Formula; Space group; Case; Functional; ΔEf [eV]
Cs2TlSb; Fm-3m, cubic; neutral vacant thallium site, Tl-rich; ML-r²SCAN+rVV10; 0.67
VPd2; Immm, orthorhombic; neutral vacant palladium site, Pd-rich; ML-DFT-r2SCAN; 2.05
Hf2CrN3; P-3m1, trigonal; neutral vacant nitrogen site, N-rich; ML-DFT-r2SCAN; 2.79
CaAgW2O8; P-1, triclinic; neutral vacant oxygen site, O-rich; ML-DFT-r2SCAN; 1.34
CoLaCuThS5; Fmmm, orthorhombic; neutral vacant sulfur site, S-rich; ML-DFT-r2SCAN; 2.84
BaAl2O4; Ama2; neutral O vacancy, O-rich; ML-DFT-r2SCAN; 6.36
TlNbB2O6; Pna21; neutral O vacancy, O-rich; ML-DFT-r2SCAN; 5.62
InAlP2; R3m, rhombohedral; neutral vacant phosphorus site, P-rich; ML-r²SCAN+rVV10; 2.93